Values estimated by a neural network.

ThCa2Si2 (space group P-3m1) by ML-HSE06 hybrid DFT -> estimated energy gap 0.4 eV
LaU2Se4 (space group Cmcm) by ML-HSE06 hybrid DFT -> estimated energy gap 0.0 eV
Sr2GaTaO6 (space group Fm-3m) by ML-HSE06 hybrid DFT -> estimated energy gap 5.7 eV
(NH4)2Cs3Al4TaF22 (space group P1) by ML-DD-r2SCANH with spin-orbit coupling -> estimated energy gap 10.5 eV
TlCu3S2 (space group Pbcn) by ML-HSE06 hybrid DFT -> estimated energy gap 1.2 eV
AgCuSe (space group C2/m) by ML-HSE06 hybrid DFT -> estimated energy gap 0.4 eV
AlZn2Ag5Sb2Se6 (space group P-1) by ML-PBE0 -> estimated energy gap 1.6 eV
RbLiDy2O4 (space group C2/c) by ML-HSE06 hybrid DFT (remark: 4f levels left out) -> estimated energy gap 5.5 eV
Zn2LuTaO6 (space group I4/m) by ML-HSE06 hybrid DFT -> estimated energy gap 4.8 eV
MgGeSe3 (space group P21/m) by ML-DD-r2SCANH with spin-orbit coupling -> estimated energy gap 1.7 eV
Cu3O3F2 (space group C2/m) by ML-HSE06 hybrid DFT -> estimated energy gap 0.2 eV
Pt2AlO6 (space group Pnnm) by ML-HSE06 hybrid DFT -> estimated energy gap 0.0 eV
PtSbTe (space group Pmn21) by ML-HSE06 hybrid DFT -> estimated energy gap 0.0 eV
LiCrV2S7 (space group C2) by ML-HSE06 hybrid DFT -> estimated energy gap 1.3 eV
AuAlYb2 (space group P43212) by ML-GW (G0W0 from r2SCAN) -> estimated energy gap 0.2 eV
BaZr4BiAs2 (space group I4mm) by ML-HSE06 hybrid DFT -> estimated energy gap 0.0 eV
AgSbS2 (space group R-3m) by ML-HSE06 hybrid DFT -> estimated energy gap 0.5 eV
B18H12AuSe12 (space group P-1) by ML-HSE06 hybrid DFT -> estimated energy gap 1.5 eV
K2SrF4 (space group Pbam) by ML-HSE06 hybrid DFT -> estimated energy gap 8.0 eV
Ca16RuSi7O32 (space group R3m) by ML-DD-RSH-CAM -> estimated energy gap 4.4 eV
BaIn2Si2 (space group Cmcm) by ML-HSE06 hybrid DFT -> estimated energy gap 0.0 eV
ScNb5O14 (space group C2) by ML-HSE06 hybrid DFT -> estimated energy gap 3.8 eV
RhZr3S6 (space group R-3) by ML-HSE06 hybrid DFT -> estimated energy gap 0.0 eV
Cs2NaNiI6 (space group P-3m1) by ML-HSE06 hybrid DFT -> estimated energy gap 0.0 eV